Values estimated by a neural network (not simulated directly):

We ran ML-r²SCAN on Ba7ZnGa7Au8Br (space group P4/mmm) and found that its cohesive energy including spin-orbit coupling is 3.48 eV per atom.

We ran ML-r²SCAN on Sr6PbO8 (space group Fm-3m) and found that its cohesive energy including spin-orbit coupling is 4.97 eV per atom.

When SnTe3O8 (space group Ia-3) is calculated with ML-r²SCAN, the cohesive energy including spin-orbit coupling is 3.90 eV per atom.

We ran ML-r²SCAN on Zn7Si8Ni3Rh6 (space group Fm-3m) and found that its cohesive energy including spin-orbit coupling is 4.30 eV per atom.

We ran ML-r²SCAN on Hf6BeZn3 (space group P4_332) and found that its cohesive energy including spin-orbit coupling is 4.62 eV per atom.

When Nb3SI4Cl3 (space group C2) is calculated with ML-r²SCAN+rVV10, the cohesive energy including spin-orbit coupling is 4.03 eV per atom.

When ordered SnTe0.75Se0.25 (space group P-1) is calculated with ML-r²SCAN+rVV10, the cohesive energy including spin-orbit coupling is 3.07 eV per atom.

We ran ML-r²SCAN on KSn(PO4)2 (space group C2/m) and found that its cohesive energy including spin-orbit coupling is 4.97 eV per atom.

When SrVZnSn2 (space group P4/nmm) is calculated with ML-r²SCAN, the cohesive energy including spin-orbit coupling is 3.12 eV per atom.

When ZnGa2HfS6 (space group P-3m1) is calculated with ML-r²SCAN+rVV10, the cohesive energy including spin-orbit coupling is 4.31 eV per atom.

When Sr4AlIn7Si2Sn6 (space group R-3m) is calculated with ML-r²SCAN, the cohesive energy including spin-orbit coupling is 3.01 eV per atom.

When Ti3Fe12CuRu4W2 (space group R3m) is calculated with ML-r²SCAN, the cohesive energy including spin-orbit coupling is 5.18 eV per atom.

When Zr3Si6Ni5Rh3 (space group Pmma) is calculated with ML-r²SCAN, the cohesive energy including spin-orbit coupling is 5.77 eV per atom.

We ran ML-r²SCAN on BiRuO3 (space group Cmcm) and found that its cohesive energy including spin-orbit coupling is 4.35 eV per atom.

When SrPd2SbAs (space group I-4m2) is calculated with ML-r²SCAN, the cohesive energy including spin-orbit coupling is 3.86 eV per atom.

When Rb3GdI4Br2 (space group Pca2_1) is calculated with ML-r²SCAN+rVV10, the cohesive energy including spin-orbit coupling is 3.19 eV per atom.

When ZrGeO3 (space group R-3) is calculated with ML-r²SCAN+rVV10, the cohesive energy including spin-orbit coupling is 6.24 eV per atom.

We ran ML-r²SCAN on Au4Nb2SnGa (space group Fmmm) and found that its cohesive energy including spin-orbit coupling is 4.24 eV per atom.

When HfTaBi (space group P4/nmm) is calculated with ML-r²SCAN, the cohesive energy including spin-orbit coupling is 5.27 eV per atom.

We ran ML-r²SCAN on Rh6InAl4Sn (space group P4/mmm) and found that its cohesive energy including spin-orbit coupling is 5.20 eV per atom.

We ran ML-r²SCAN+rVV10 on CsK2TlCl4 (space group P2/m) and found that its cohesive energy including spin-orbit coupling is 3.18 eV per atom.

We ran ML-r²SCAN+rVV10 on Bi7As14PtAuSe46 (space group R3m) and found that its cohesive energy including spin-orbit coupling is 2.80 eV per atom.

We ran ML-r²SCAN+rVV10 on LiPbInCl6 (space group P312) and found that its cohesive energy including spin-orbit coupling is 3.08 eV per atom.

We ran ML-r²SCAN+rVV10 on HgAl2Cl8 (space group C2/c) and found that its cohesive energy including spin-orbit coupling is 3.17 eV per atom.

When Na6Ag2Bi2PdSe2Cl12 (space group P2_1/c) is calculated with ML-r²SCAN, the cohesive energy including spin-orbit coupling is 2.90 eV per atom.

When Sr2MgAlTe6Au2 (space group P2_1/m) is calculated with ML-r²SCAN+rVV10, the cohesive energy including spin-orbit coupling is 3.48 eV per atom.

When Mg3Co2RuSn3 (space group P-62m) is calculated with ML-r²SCAN, the cohesive energy including spin-orbit coupling is 3.34 eV per atom.

When Ba5GeSb2 (space group Pnma) is calculated with ML-r²SCAN+rVV10, the cohesive energy including spin-orbit coupling is 3.65 eV per atom.

We ran ML-r²SCAN+rVV10 on Sr3Be2Bi4 (space group P-6) and found that its cohesive energy including spin-orbit coupling is 2.94 eV per atom.

When Ba24La8Te4As6N12O (space group P1) is calculated with ML-r²SCAN+rVV10, the cohesive energy including spin-orbit coupling is 4.50 eV per atom.

When PtAu6Ga10 (space group P-31m) is calculated with ML-r²SCAN, the cohesive energy including spin-orbit coupling is 3.43 eV per atom.

When Ba2La12Fe3Ru3 (space group P2_1/m) is calculated with ML-r²SCAN, the cohesive energy including spin-orbit coupling is 4.15 eV per atom.